Estimates for ideal, clean interfaces

[ML-predicted r²SCAN+rVV10] Pnma SrRuO3(010) on Pm-3m YZn(100): work of separation = 5.39 J/m²
[ML-predicted r²SCAN+rVV10] Fm-3m PbF2(111) on C2/m As2Te3(001): work of separation = 0.28 J/m²
[ML-predicted r²SCAN+rVV10] P63/mmc Lu(10-10) on R-3m CuInO2(11-20) (remark: this method failed a lab check: work of separation): work of separation = 3.62 J/m²
[ML-predicted r²SCAN+rVV10] Th2N2Te(102) (I4/mmm)/FeAs2(010) (Pnnm): work of separation = 0.84 J/m²
[ML-predicted r²SCAN+rVV10] P6/mmm YSi2(10-11) on R3c ZnSnO3(11-20) (remark: this method failed a lab check: work of separation): work of separation = 1.87 J/m²
[ML-predicted r²SCAN+rVV10] Sr3Ti2O7(001) (I4/mmm)/KH(100) (Fm-3m): work of separation = 0.87 J/m²
[ML-predicted r²SCAN+rVV10] Co2B(101) (I4/mcm)/Ca4Bi2O(001) (I4/mmm) (remark: this method failed a lab check: work of separation): work of separation = 1.56 J/m²
[ML-predicted r²SCAN+rVV10] Mo2N(001) (I41/amd)/NbN(10-10) (P-6m2): work of separation = 4.12 J/m²
[ML-predicted r²SCAN+rVV10] Zr3AlN(001) (Cmcm)/MgTi2O5(001) (Cmcm) (remark: this method failed a lab check: work of separation): work of separation = 2.59 J/m²
[ML-predicted r²SCAN+rVV10] Co2MnGa(110) (Fm-3m)/Mo2GaC(0001) (P63/mmc): work of separation = 5 J/m²
[ML-predicted r²SCAN+rVV10] P213 PdGa(111) on Cmcm CaSO4(100) (remark: this method failed a lab check: work of separation): work of separation = 0.46 J/m²
[ML-predicted r²SCAN+rVV10] CuAlO2(01-12) (R-3m)/ZrO2(100) (Pca21): work of separation = 1.05 J/m²
[ML-predicted r²SCAN+rVV10] Na(110) (Im-3m)/MoSe2(0001) (P63/mmc) (remark: this method failed a lab check: work of separation): work of separation = 0.77 J/m²
[ML-predicted r²SCAN+rVV10] MgTiO3(01-12) (R-3)/AgInSe2(101) (I-42d): work of separation = 0.61 J/m²
[ML-predicted r²SCAN+rVV10] InTe(100) (Fm-3m)/Sr3P4(100) (Fdd2) (remark: this method failed a lab check: work of separation): work of separation = 0.95 J/m²
[ML-predicted r²SCAN+rVV10] Pm-3m CoAl(111) on P63mc PbI2(0001) (remark: this method failed a lab check: work of separation): work of separation = 1.06 J/m²
[ML-predicted r²SCAN+rVV10] Ga(111) (Cmce)/RbTmO2(0001) (R-3m) (remark: this method failed a lab check: work of separation): work of separation = 0.43 J/m²
[ML-predicted r²SCAN+rVV10] SiSe2(010) (Ibam)/CuGaSe2(101) (I-42d): work of separation = 0.41 J/m²
[ML-predicted r²SCAN+rVV10] YGa2(0001) (P6/mmm)/Pt2Ge3(100) (Pnma): work of separation = 3.32 J/m²
[ML-predicted r²SCAN+rVV10] Pb(111) on YSi(111) (CrB structure) (remark: this method has passed no lab check, and failed one on pairs that react): work of separation = 1.17 J/m²
[ML-predicted r²SCAN+rVV10] NbRh3(110) (Pm-3m)/NbGe2(10-10) (P6222): work of separation = 4.38 J/m²
[ML-predicted r²SCAN+rVV10] KDyS2(10-14) (R-3m)/BaBiO3(10-1) (C2/m): work of separation = 0.98 J/m²
[ML-predicted r²SCAN+rVV10] ZrSiS(001) (P4/nmm)/Nb3Sn(100) (Pm-3n): work of separation = 1.65 J/m²
[ML-predicted r²SCAN+rVV10] Cmcm YGe3(010) on Cmcm YSi(111): work of separation = 2.26 J/m²
[ML-predicted r²SCAN+rVV10] CrO2(110) (P42/mnm)/HfS2(0001) (P-3m1) (remark: this method failed a lab check: work of separation): work of separation = 0.51 J/m²
[ML-predicted r²SCAN+rVV10] TaN(110) (rock salt structure)/La(001) interface (remark: this method has passed no lab check, and failed one on pairs that react): work of separation = 3.18 J/m²
[ML-predicted r²SCAN+rVV10] HfSi(110) (Pnma)/AgAlS2(110) (I-42d) (remark: this method failed a lab check: work of separation): work of separation = 1.45 J/m²
[ML-predicted r²SCAN+rVV10] CaCd2As2(0001) (P-3m1)/GaSb(111)A (F-43m): work of separation = 0.67 J/m²
[ML-predicted r²SCAN+rVV10] Fm-3m DyH2(111) on I41/amd ScPO4(110) (remark: this method failed a lab check: work of separation): work of separation = 1.16 J/m²
[ML-predicted r²SCAN+rVV10] Zr-terminated SrZrO3(010) (orthorhombic perovskite type)/Al(111) interface (remark: this method failed a lab check: a work of adhesion's change between two substrates): work of separation = 1.16 J/m²
[ML-predicted r²SCAN+rVV10] O-terminated PdCoO2(0001) (delafossite type)/CuPd(110) interface (remark: this method has passed no lab check, and failed one on pairs that react): work of separation = 2.92 J/m²
[ML-predicted r²SCAN+rVV10] P42/mnm RuO2(100) on Fm-3m YPo(100): work of separation = 3.01 J/m²